Estimates for ideal, clean interfaces

1. Mg3NF3(100)/GaAs(100) stack: ML-predicted r2SCAN+rVV10 work of separation 1.08 J m-2
2. Sr(111) on TaN-ended TaN(0001) (ε-TaN structure): ML-predicted r2SCAN+rVV10 (remark: this method has passed no lab check, and failed one on pairs that react) work of separation 2.84 J m-2
3. Be(0001) coating on Li2CO3(001): ML-predicted r2SCAN+rVV10 (remark: this method failed a lab check: a work of adhesion's change between two substrates) work of separation 0.29 J m-2
4. hexagonal NbN(10-10)/Hf3Ge2(100) stack: ML-predicted r2SCAN+rVV10 work of separation 2.56 J m-2
5. P4/mmm TiAlN2(001) [rock salt (100)] on I4/m Hf5Te4(110): ML-predicted r2SCAN+rVV10 work of separation 1.29 J m-2
6. RuAl2(111)/Ag2O(100) stack: ML-predicted r2SCAN+rVV10 work of separation 3.72 J m-2
7. Sr2Ge(001)/MgGeP2(110) stack: ML-predicted r2SCAN+rVV10 work of separation 1.25 J m-2
8. CsHgF3(100)/tetragonal GeO2(100) stack: ML-predicted r2SCAN+rVV10 work of separation 0.56 J m-2
9. MgS(100)/tetragonal ZrO2(001) stack: ML-predicted r2SCAN+rVV10 work of separation 1.64 J m-2
10. Sb2Te(0001)/CuAl2(110) stack: ML-predicted r2SCAN+rVV10 work of separation 0.75 J m-2
11. Sb(0001) on CeO2(110) (fluorite structure): ML-predicted r2SCAN+rVV10 (remark: this method failed a lab check: a work of adhesion's change between two substrates) work of separation 0.4 J m-2
12. P-31c Ti3O(10-10) on Pnma TcP3(100): ML-predicted r2SCAN+rVV10 (remark: this method failed a lab check: work of separation) work of separation 3.39 J m-2
13. TmTl(110)/ErMg(110) stack: ML-predicted r2SCAN+rVV10 work of separation 2.23 J m-2
14. ScSe(100)/VP(10-10) stack: ML-predicted r2SCAN+rVV10 work of separation 1.39 J m-2
15. NbP(001)/Fe2B(001) stack: ML-predicted r2SCAN+rVV10 work of separation 4.76 J m-2
16. PtS(101)/Cu2O(110) stack: ML-predicted r2SCAN+rVV10 work of separation 1.41 J m-2
17. Fm-3m Co(110) on P-3m1 MgI2(0001): ML-predicted r2SCAN+rVV10 (remark: this method failed a lab check: work of separation) work of separation 0.52 J m-2
18. 4H SiC(10-10)/Cu2HgSiS4(110) stack: ML-predicted r2SCAN+rVV10 work of separation 1.81 J m-2
19. Pna21 ZnCl2(010) on I-42m Cu2CdSiTe4(001): ML-predicted r2SCAN+rVV10 work of separation 0.55 J m-2
20. Pnma Ni3B(011) on P63/mmc Ta2GaC(0001): ML-predicted r2SCAN+rVV10 work of separation 5.36 J m-2
21. RuB2(110)/HfTe3(001) stack: ML-predicted r2SCAN+rVV10 work of separation 1.04 J m-2
22. Hf5Te4(100)/Ge4As2Te7(0001) stack: ML-predicted r2SCAN+rVV10 (remark: this method failed a lab check: work of separation) work of separation 0.42 J m-2
23. Cr5B3(112)/CuAl2(101) stack: ML-predicted r2SCAN+rVV10 work of separation 3.9 J m-2
24. Ti3B4(001)/TlSe(100) stack: ML-predicted r2SCAN+rVV10 (remark: this method failed a lab check: work of separation) work of separation 2.27 J m-2